{"compound": "TbMg(100)/SiGe(110) Schottky contact", "method": "ML-r²SCAN+rVV10 with HSE06 band edges", "remark": "this method failed a lab check; 4f levels left out", "Ec − EF at the interface [eV]": 0.73}
{"compound": "Al(110)/Te(10-10) Schottky contact", "method": "ML-r²SCAN+rVV10 with HSE06 band edges", "remark": "this method failed a lab check", "Ec − EF at the interface [eV]": 0.29}
{"compound": "I4/mmm WSi2(101) on I41/a CaZnF4(101)", "method": "ML-r²SCAN+rVV10 with HSE06 band edges", "remark": "this method failed a lab check", "Ec − EF at the interface [eV]": 2.41}
{"compound": "hexagonal C(0001)/AlN(0001)A Schottky contact, coincidence cell 2", "method": "ML-r²SCAN+rVV10 with HSE06 band edges", "remark": "this method failed a lab check", "Ec − EF at the interface [eV]": 2.90}